Cu3IrO5 (space group P2/m, monoclinic) by ML-r²SCAN → magnetization 0.002 T